Estimated by a model fitted to DFT

According to ML-HSE06 hybrid DFT, a substitutional palladium dopant paired with a substitutional indium dopant in diamond cubic Si has an E_b (positive = bound) for E_F at the VBM of 1.26 eV.
According to ML-HSE06 hybrid DFT, an interstitial manganese atom paired with an interstitial cobalt atom in monoclinic HfO2 (space group P2_1/c) has an E_b (positive = bound) for (Co_i-Mn_i)••• from Co_i•• + Mn_i• of -0.07 eV.
According to estimated HSE06 hybrid DFT, an interstitial potassium atom paired with a hafnium substitutional on aluminum in sapphire (Al2O3) has an E_b (positive = bound) for neutral pair from neutral constituents of 2.09 eV.
According to surrogate HSE06 hybrid DFT, an iron substitutional on indium paired with a fluorine substitutional on oxygen in bixbyite In2O3 has an E_b (positive = bound) for neutral pair from neutral constituents of 0.79 eV.
At the ML-HSE06 hybrid DFT level, an interstitial vanadium atom paired with an interstitial fluorine atom in low quartz (SiO2) shows an E_b (positive = bound) for (F_i-vanadium_i)× from F_i′ + vanadium_i• of 1.63 eV.
At the ML-predicted HSE06 hybrid DFT level, an interstitial sodium atom paired with an interstitial fluorine atom in m-ZrO2 shows an E_b (positive = bound) for neutral pair from neutral constituents of 4.45 eV.
At the ML-estimated HSE06 hybrid DFT level, a substitutional ruthenium dopant paired with a substitutional germanium dopant in cubic diamond (C) shows an E_b (positive = bound) for (Ge_C-Ru_C)• from Ge_C× + Ru_C• of -0.52 eV.
At the ML-predicted HSE06 hybrid DFT level, an interstitial nitrogen atom paired with an interstitial chromium atom in 4H-SiC (space group P6_3mc) shows an E_b (positive = bound) for (Cr_i-N_i)′ from Cr_i× + N_i′ of 1.65 eV.
According to ML-predicted HSE06 hybrid DFT, a phosphorus substitutional on gallium paired with a carbon substitutional on oxygen in β-Ga2O3 has an E_b (positive = bound) for (C_O-P_Ga)•• from C_O× + P_Ga•• of 0.8 eV.
At the ML-estimated HSE06 hybrid DFT level, a zirconium vacancy defect paired with a silver substitutional on hafnium in HfZrO4 (space group Pc) (ordered alloy structure) shows an E_b (positive = bound) for neutral pair from neutral constituents of 1.24 eV.
According to ML-predicted HSE06 hybrid DFT, an indium substitutional on boron paired with a carbon substitutional on nitrogen in zinc-blende BN has an E_b (positive = bound) for (C_N-In_B)•• from C_N• + In_B• of 1.14 eV.
At the surrogate HSE06 hybrid DFT level, a selenium substitutional on sulfur paired with a barium substitutional on molybdenum in 2H-MoS2 shows an E_b (positive = bound) for neutral pair from neutral constituents of 0.2 eV.
At the surrogate HSE06 hybrid DFT level, an interstitial vanadium atom paired with an oxygen vacancy defect in alpha-quartz GeO2 (space group P3_121) shows an E_b (positive = bound) for (Vac_O-vanadium_i)•• from Vac_O× + vanadium_i•• of 0.5 eV.
At the ML-predicted HSE06 hybrid DFT level, a sulfur vacancy defect paired with a scandium substitutional on zinc in zinc-blende ZnS shows an E_b (positive = bound) for (Sc_Zn-Vac_S)••• from Sc_Zn• + Vac_S•• of -0.91 eV.
According to estimated HSE06 hybrid DFT, Cd on La's site next to Zn on La's site in hexagonal La2O3 (space group P-3m1) has an E_b (positive = bound) for (Cd_La-Zn_La)× from Cd_La× + Zn_La× of 0.68 eV.
At the surrogate HSE06 hybrid DFT level, a boron substitutional on gallium paired with an aluminum substitutional on gallium in cubic GaSb shows an E_b (positive = bound) for (Al_Ga-B_Ga)× from Al_Ga× + B_Ga× of 0 eV.
At the ML-estimated HSE06 hybrid DFT level, Se on As's site next to interstitial Cr in zinc-blende GaAs (space group F-43m) shows an E_b (positive = bound) for (Se_As-Cr_i)•• from Se_As• + Cr_i• of -0.28 eV.
According to surrogate HSE06 hybrid DFT, a hafnium substitutional on zinc paired with a gallium substitutional on zinc in wurtzite ZnO has an E_b (positive = bound) for neutral pair from neutral constituents of -0.87 eV.
At the ML-HSE06 hybrid DFT level, a sulfur substitutional on oxygen paired with a fluorine substitutional on oxygen in InGaZnO4 (space group P2/m) (ordered alloy structure) shows an E_b (positive = bound) for (F_O-S_O)••••• from F_O• + S_O•••• of -1.14 eV.
According to estimated HSE06 hybrid DFT, B on Al's site next to interstitial vanadium (V, which isn't a vacancy) in wurtzite AlN (space group P63mc) has an E_b (positive = bound) for (B_Al-vanadium_i)′ from B_Al× + vanadium_i′ of 1.5 eV.
At the surrogate HSE06 hybrid DFT level, Si on Y's site next to Sr on Y's site in cubic Y2O3 (space group Ia-3) shows an E_b (positive = bound) for (Si_Y-Sr_Y)′′ from Si_Y′ + Sr_Y′ of 0.01 eV.
At the ML-estimated HSE06 hybrid DFT level, a potassium substitutional on silicon paired with a fluorine substitutional on oxygen in Si2N2O (space group Cmc2_1) shows an E_b (positive = bound) for E_F at the CBM of -0.11 eV.
At the ML-predicted HSE06 hybrid DFT level, an yttrium substitutional on gallium paired with an aluminum substitutional on gallium in α-GaN shows an E_b (positive = bound) for neutral pair from neutral constituents of 0.03 eV.
According to surrogate HSE06 hybrid DFT, a copper substitutional on zinc paired with an aluminum substitutional on zinc in cubic ZnTe has an E_b (positive = bound) for neutral pair from neutral constituents of 2.32 eV.